1. monoclinic Ca3I8K2 (C2/m): ML-r²SCAN+rVV10 hole DOS effective mass 4.8 m0
2. monoclinic FIIn (C2/m): ML-r²SCAN+rVV10 hole DOS effective mass 2.02 m0
3. orthorhombic In3NbO7 (Cmcm): ML-r2SCAN hole DOS effective mass 3.9 m0
4. monoclinic CaCuO4Pt (C2/m): ML-r²SCAN+U hole DOS effective mass 6.3 m0
5. monoclinic K4Np3O17Si4 (C2/m): ML-r²SCAN+U hole DOS effective mass 8.8 m0
6. TaON (P21/m): ML-r2SCAN hole DOS effective mass 2.51 m0
7. triclinic CoNi16O32Si7 (P1): ML-r²SCAN+U hole DOS effective mass 5.4 m0
8. triclinic CaCl6Fr8I6Mn (P-1): ML-r²SCAN+U hole DOS effective mass 6.2 m0
9. orthorhombic Ba4MnO8V (Cmmm): ML-r²SCAN+U hole DOS effective mass 2.92 m0
10. RaGa2Se4 (I422): ML-r²SCAN+rVV10 hole DOS effective mass 2.57 m0
11. orthorhombic Ba5Sb4 (Cmce): ML-r²SCAN+rVV10 hole DOS effective mass 0.79 m0
12. trigonal ordered Mg0.5Cd0.5Al4As4Se0.5S0.5 (P3m1): ML-r²SCAN+rVV10 hole DOS effective mass 2.17 m0